## cubic scandium monocarbide (Fm3̄m)
ML-r²SCAN results
mean linear thermal expansion at 300 K: 8 ppm/K

## orthorhombic lutetium orthosilicate (Cmce)
ML-DD-r²SCANH with spin-orbit coupling results
predicted band gap: 7.5 eV